Machine-learning estimates, not calculations

[surrogate r²SCAN+rVV10] BaPd(010) [Cmcm] on a TaON(100) [P2_1/c] substrate (remark: this method failed a lab check: work of separation): ideal work of separation = 1.3 J/m^2
[surrogate r²SCAN+rVV10] Y(0001) on MgWO4(−111) (wolframite structure) (remark: this method failed a lab check: a work of adhesion's change between two substrates): ideal work of separation = 2.7 J/m^2
[surrogate r²SCAN+rVV10] FePd(001) [P4/mmm] on a CuInSe2(101) [I-42d] substrate (remark: this method failed a lab check: work of separation): ideal work of separation = 2.1 J/m^2
[surrogate r²SCAN+rVV10] MgAu(110) [Pm-3m] on a MoS2(0001) [R3m] substrate (remark: this method failed a lab check: work of separation): ideal work of separation = 0.6 J/m^2
[surrogate r²SCAN+rVV10] R-3 Pd20Te7(11-20) on I4/mmm La2BiO2(101): ideal work of separation = 1.5 J/m^2
[surrogate r²SCAN+rVV10] GdAlO3(100) [Pnma] on a C(110) [Fd-3m] substrate: ideal work of separation = 1.7 J/m^2
[surrogate r²SCAN+rVV10] Al(111) [Fm-3m] on a Fe(100) [Im-3m] substrate: ideal work of separation = 4.3 J/m^2
[surrogate r²SCAN+rVV10] Pm-3m SrMg(100) on Fd-3m ZnGa2O4(100) (remark: this method failed a lab check: work of separation): ideal work of separation = 3.4 J/m^2